At the ML-r2SCAN level, crystalline Ti3Nb on amorphous HfO2 with 4.5 O/nm² between them (remark: a learned potential made the glass) shows a work of adhesion W<sub>ad</sub> for rigid separation of 3.8 J/m2.
According to ML-r2SCAN, MgSO<sub>3</sub> in R-3, no. 148 has a bulk elastic modulus of 75 GPa.
At the ML-r2SCAN with HSE06 band edges level, Ru<sub>Ca</sub> in CaSiO<sub>3</sub> in P2<sub>1</sub>/c, no. 14 (remark: further charges may be stable) shows an acceptor ionization energy (0/−1) of 5.2 eV.
At the ML-r2SCAN level, the (11-26) facet of Sc<sub>3</sub>IN in R-3, no. 148 shows a surface energy γ of 0.8 J/m2.